Learned estimates of DFT results for real and hypothetical materials (not simulated directly):

Y3BO3N2 (P-6m2) by ML-r2SCAN, quasi-harmonic to first order => r2SCAN-calculated average linear thermal expansivity at T = 300 K 6.4 ×10⁻⁶ K⁻¹
orthorhombic lanthanum cobaltite (LaCoO3) (Pnma), temp. 300 K by ML-r²SCAN => phonon thermal conductivity of the isotopically pure crystal 5.2 W/mK
O solute in Cu at 650 K by ML-r²SCAN => grain-boundary segregation free energy ΔG_seg -0.83 eV
rhombohedral Ac4Ti3O12 (actinium titanium oxide) (R-3), Ac_i migration, ion charge: 1, path: the easiest by ML-r2SCAN on a learned potential's paths => migration barrier Em 1.51 eV